ML-r²SCAN+rVV10 with HSE06 band edges predicts that the RhTe2–1L WSSe (S side down) interface (remark: this method failed a lab check) has an n-type barrier height of 0.88 eV.

ML-r²SCAN+rVV10 with HSE06 band edges predicts that the Cu(111)–1L HfSe2 interface (remark: this method failed a lab check) has an n-type barrier height of 0.17 eV.

ML-r²SCAN+rVV10 with HSE06 band edges predicts that the Rh(100)–1L PtTe2 interface (remark: this method failed a lab check) has an n-type barrier height of 1.02 eV.

ML-r²SCAN+rVV10 with HSE06 band edges predicts that the Zn(0001)–1L SnS interface (remark: this method failed a lab check) has an n-type barrier height of 0.89 eV.

ML-r²SCAN+rVV10 with HSE06 band edges predicts that the Td-MoTe2–1L phosphorene interface (remark: this method failed a lab check) has an n-type barrier height of 0.93 eV.

ML-r²SCAN+rVV10 with HSE06 band edges gives the Ni(100)–1L PtTe2 interface (remark: this method failed a lab check) an n-type barrier height of 0.99 eV.

ML-r²SCAN+rVV10 with HSE06 band edges predicts that monolayer GaTe on VN(100) (remark: this method failed a lab check) has an n-type barrier height of 0.41 eV.

ML-r²SCAN+rVV10 with HSE06 band edges gives the TaN(100)–1L WSSe (S side down) interface (remark: this method failed a lab check) an n-type barrier height of 0.42 eV.

ML-r²SCAN+rVV10 with HSE06 band edges predicts that monolayer GeS on Cr(110) (remark: this method failed a lab check) has an n-type barrier height of 1.16 eV.

ML-r²SCAN+rVV10 with HSE06 band edges predicts that monolayer WSi2N4 on ZrTe2 (remark: this method failed a lab check) has an n-type barrier height of 2.01 eV.

ML-r²SCAN+rVV10 with HSE06 band edges predicts that the In(001)–1L MoTe2 interface (remark: this method failed a lab check) has an n-type barrier height of 0.46 eV.

ML-r²SCAN+rVV10 with HSE06 band edges gives the graphite–1L WS2 interface (remark: this method failed a lab check) an n-type barrier height of 0.71 eV.

ML-r²SCAN+rVV10 with HSE06 band edges gives monolayer h-BN on Hf(0001) (remark: this method failed a lab check) an n-type barrier height of 2.02 eV.

ML-r²SCAN+rVV10 with HSE06 band edges predicts that the Pb(100)–1L Bi2Te3 interface (remark: this method failed a lab check) has an n-type barrier height of -0.73 eV.

ML-r²SCAN+rVV10 with HSE06 band edges gives the ZrC(100)–1L MoSe2 interface (remark: this method failed a lab check) an n-type barrier height of 0.34 eV.

ML-r²SCAN+rVV10 with HSE06 band edges predicts that the PdBi2–1L MoSSe (S side down) interface (remark: this method failed a lab check) has an n-type barrier height of 0.19 eV.